Estimates for ideal, clean interfaces

Formula & Method & Remark & Result \\
\hline
rhombohedral LaCuO3(10-14) deposited on hexagonal molybdenum monocarbide (11-20) & surrogate r2SCAN+rVV10 & - & interface separation energy 4.1 J/m² \\
B27-TiB(001) deposited on L12 ThRh3(100) & surrogate r2SCAN+rVV10 & - & interface separation energy 5.6 J/m² \\
Fm-3m Au(110) on R-3m CuAlO2(01-12) & surrogate r2SCAN+rVV10 & this method failed a lab check: work of separation & interface separation energy 1 J/m² \\
film of cobalt aluminide (110) on calcium oxide (110) & surrogate r2SCAN+rVV10 & this method failed a lab check: a work of adhesion's change between two substrates & work of interfacial separation per unit area 1.5 J/m² \\
tetragonal SrAu2O4(110) deposited on orthorhombic barium bromide (101) & surrogate r2SCAN+rVV10 & - & interface separation energy 0.9 J/m² \\
tetragonal Mn2Au(001) deposited on orthorhombic Pd3Te2(110) & surrogate r2SCAN+rVV10 & - & interface separation energy 2.8 J/m² \\
enargite-type copper selenophosphate (010) deposited on scheelite calcium tungstate (101) & surrogate r2SCAN+rVV10 & - & interface separation energy 0.4 J/m² \\
fcc palladium(111) deposited on tetragonal potassium tetrachloropalladate(II) (001) & surrogate r2SCAN+rVV10 & this method failed a lab check: work of separation & interface separation energy 0.4 J/m² \\
Fm-3m InTe(111) on Fm-3m Pd(110) & surrogate r2SCAN+rVV10 & - & interface separation energy 2.9 J/m² \\
CsCl-type NdZn(110) deposited on tetragonal tantalum dioxide (100) & surrogate r2SCAN+rVV10 & - & interface separation energy 1.8 J/m² \\
Pm-3m LaZn(110) on Fd-3m HfMo2(110) & surrogate r2SCAN+rVV10 & - & interface separation energy 3.3 J/m² \\
hexagonal NdGa2(0001) deposited on orthorhombic Ag2GeS3(100) & surrogate r2SCAN+rVV10 & this method failed a lab check: work of separation & interface separation energy 2.6 J/m² \\
fcc cobalt(100) deposited on kagome CoSn(10-10) & surrogate r2SCAN+rVV10 & - & interface separation energy 3.1 J/m² \\
film of lanthanum(001) on potassium chloride (110) & surrogate r2SCAN+rVV10 & this method failed a lab check: a work of adhesion's change between two substrates & work of interfacial separation per unit area 0.6 J/m² \\
hexagonal magnesium(10-11) deposited on wurtz-stannite Cu2MgSiS4(010) & surrogate r2SCAN+rVV10 & this method failed a lab check: work of separation & interface separation energy 0.7 J/m² \\
orthorhombic Ru5Si3(010) deposited on tetragonal Hf3Ge(110) & surrogate r2SCAN+rVV10 & - & interface separation energy 5.3 J/m² \\
fcc palladium(100) deposited on hexagonal BaAg5(11-21) & surrogate r2SCAN+rVV10 & - & interface separation energy 2.7 J/m² \\
Cmcm Zr3AlN(021) on R-3m Sr2NI(10-14) & surrogate r2SCAN+rVV10 & this method failed a lab check: work of separation & interface separation energy 1.1 J/m² \\
orthorhombic yttrium monosilicide (010) deposited on hexagonal Nb3Te4(10-10) & surrogate r2SCAN+rVV10 & - & interface separation energy 1.8 J/m² \\
monoclinic tantalum diantimonide (20-1) deposited on hexagonal ruthenium(0001) & surrogate r2SCAN+rVV10 & - & interface separation energy 2.9 J/m² \\
bcc lithium(100) deposited on tetragonal bismuth oxychloride (001) & surrogate r2SCAN+rVV10 & this method failed a lab check: work of separation & interface separation energy 0.8 J/m² \\
cubic gallium phosphide (110) deposited on cubic rubidium chloride (110) & surrogate r2SCAN+rVV10 & - & interface separation energy 0.3 J/m² \\
bcc potassium(110) deposited on cubic Sr3SnO(100) & surrogate r2SCAN+rVV10 & - & interface separation energy 0.6 J/m² \\
pyrochlore bismuth ruthenate (111) deposited on cubic lithium selenide (111) & surrogate r2SCAN+rVV10 & this method failed a lab check: work of separation & interface separation energy 0.7 J/m² \\
hexagonal palladium monotelluride (10-10) deposited on tetragonal zinc germanium arsenide (101) & surrogate r2SCAN+rVV10 & this method failed a lab check: work of separation & interface separation energy 0.5 J/m² \\
tetragonal strontium disulfide (001) deposited on tetragonal potassium azide (001) & surrogate r2SCAN+rVV10 & - & interface separation energy 0.9 J/m² \\
P63/mmc Be(10-11) on I4/mmm Nd2O2Te(103) & surrogate r2SCAN+rVV10 & this method failed a lab check: work of separation & interface separation energy 1.3 J/m² \\
P4/nmm LaOBr(001) on Fd-3m Si(110) & surrogate r2SCAN+rVV10 & - & interface separation energy 0.2 J/m² \\
hexagonal rhenium(0001) deposited on cubic silicon(110) & surrogate r2SCAN+rVV10 & this method failed a lab check: work of separation & interface separation energy 3.9 J/m² \\
D03 triiron aluminide (110) deposited on cubic BaMoO3(110) & surrogate r2SCAN+rVV10 & - & interface separation energy 2.5 J/m² \\
hexagonal zirconium(10-10) deposited on monoclinic magnesium tungstate (010) & surrogate r2SCAN+rVV10 & this method failed a lab check: work of separation & interface separation energy 2.1 J/m² \\
orthorhombic scandium digermanide (021) deposited on hexagonal niobium nitride (10-10) & surrogate r2SCAN+rVV10 & - & interface separation energy 1.6 J/m² \\